ML-r²SCAN+rVV10 with HSE06 band edges gives monolayer MoTe2 in contact with TaS2 (remark: this method failed a lab check) an n-SBH of 1.43 eV.
ML-HSE06+SOC predicts that In0.4375Ga0.5625Sb/In0.75Al0.25Sb on In0.625Al0.375Sb(001) (remark: this method failed a lab check) has a valence band offset Ev(In0.4375Ga0.5625Sb) − Ev(In0.75Al0.25Sb) of 0.15 eV.